Estimated by a model fitted to DFT

fluorite-type calcium difluoride, O diffusing interstitially, q = +2 by ML-estimated r2SCAN -> migration barrier 0.89 eV
Y2O3 in Ia-3, N migration by the interstitial mechanism, bixbyite, charge -1 by ML-estimated r2SCAN -> migration barrier 1.45 eV
3C-carborundum, diffusion of Si-site Ba via Si vacancies, q = -4 by ML-estimated r2SCAN -> migration barrier 4.22 eV
Cu2O in Pn-3m, P migration by the interstitial mechanism, cuprite, charge -1 by ML-r2SCAN -> migration barrier 0.75 eV
TiO2 in I41/amd, Se migration by the interstitial mechanism, anatase, charge +2 by estimated HSE06 -> migration barrier 1.23 eV
fluorite-type cobalt disilicide, diffusion of Si-site O via Si vacancies by estimated r2SCAN -> migration barrier 2.17 eV
orthorhombic yttrium(III) fluoride, Ni diffusing interstitially, q = +1 by ML-r2SCAN -> migration barrier 1.24 eV
rock-salt titanium(IV) carbide, diffusion of Ti-site Pt via Ti vacancies by ML-predicted r2SCAN -> migration barrier 5.08 eV
ZnSe in F-43m, S migration by the interstitial mechanism, zinc-blende, charge 0 by ML-estimated HSE06 -> migration barrier 0.73 eV
AlAs (aluminium arsenide), O diffusing interstitially, q = 0 by estimated r2SCAN -> migration barrier 2.06 eV
monoclinic hafnium dioxide, W diffusing interstitially, q = +1 by ML-r2SCAN -> migration barrier 2.99 eV
CdTe (cadmium(II) telluride), N diffusing interstitially, q = +1 by estimated HSE06 -> migration barrier 1.01 eV
GaP (gallium monophosphide), La diffusing interstitially, q = +3 by ML-r2SCAN -> migration barrier 1.81 eV
θ-aluminium oxide, Sb diffusing interstitially, q = +3 by estimated r2SCAN -> migration barrier 1.38 eV
zinc-blende ZnS, Pt diffusing interstitially, q = +1 by ML-estimated r2SCAN -> migration barrier 0.47 eV
InP (indium monophosphide), H diffusing interstitially, q = -1 by ML-predicted r2SCAN -> migration barrier 1.11 eV